Surrogate-model predictions

Fm-3m PrN(100) on Fm-3m RbI(100) by ML-r2SCAN+rVV10 → interfacial work of separation 0.3 J m-2
Pd5B2 (100) (C2/c)/Sr3BiN (100) (Pm-3m) by ML-r2SCAN+rVV10 (remark: this method failed a lab check: work of separation) → interfacial work of separation 1.7 J m-2
Pm-3m HoHg(100) on P42/nmc HfO2(100) by ML-r2SCAN+rVV10 (remark: this method failed a lab check: work of separation) → interfacial work of separation 2.1 J m-2
AcH2 (111) (Fm-3m)/Sr3SnO (100) (Pm-3m) by ML-r2SCAN+rVV10 → interfacial work of separation 1.2 J m-2
RbTmO2 (0001) (R-3m)/Ba3As2O8 (0001) (R-3m) by ML-r2SCAN+rVV10 → interfacial work of separation 0.6 J m-2
AuSn (0001) (P63/mmc)/Co (10-10) (P63/mmc) by ML-r2SCAN+rVV10 → interfacial work of separation 2.7 J m-2
Ni3N (0001) (P6322)/CoGe2 (111) (Cmce) by ML-r2SCAN+rVV10 → interfacial work of separation 3.4 J m-2
Nb2C (100) (Pnma)/VB (010) (Cmcm) by ML-r2SCAN+rVV10 → interfacial work of separation 4.9 J m-2
MoO2 (10-1) (P21/c)/YPt3 (111) (Pm-3m) by ML-r2SCAN+rVV10 → interfacial work of separation 1.9 J m-2
NbAs (001) (I41md)/Pd13Te3 (100) (Fd-3m) by ML-r2SCAN+rVV10 → interfacial work of separation 3.7 J m-2
Fd-3m Pd13Te3(100) on P4/nmm PrOCl(001) by ML-r2SCAN+rVV10 (remark: this method failed a lab check: work of separation) → interfacial work of separation 0.6 J m-2
I-42d SiO2(101) on R-3 ZnPdF6(0001) by ML-r2SCAN+rVV10 → interfacial work of separation 1.5 J m-2
R-3m Ba2NF(01-12) on P-62m CaAgP(10-10) by ML-r2SCAN+rVV10 → interfacial work of separation 1.2 J m-2
Pt3Ge (211) (I4/mcm)/TbHg (110) (Pm-3m) by ML-r2SCAN+rVV10 → interfacial work of separation 3.3 J m-2
Cd (0001) (P63/mmc)/SrZnF4 (112) (I41/a) by ML-r2SCAN+rVV10 (remark: this method failed a lab check: work of separation) → interfacial work of separation 0.4 J m-2
P4/mmm SrNb4O6(001) on I4/mmm BaO2(001) by ML-r2SCAN+rVV10 (remark: this method failed a lab check: work of separation) → interfacial work of separation 1.1 J m-2